Surrogate-model predictions

| Compound | Case | Method | Remark | Result |
|---|---|---|---|---|
| baddeleyite-type HfO2 | substitutional B on the Hf sublattice beside B at a Hf site | surrogate HSE06 | shallow levels aren't counted | transition level above valence band (+1/0) 0.92 eV |
| 4H-SiC | N_C substitutional defect adjacent to the Cl-on-C substitution | ML-estimated HSE06 | shallow levels aren't counted | thermodynamic +4/+3 level above the valence band 1.23 eV |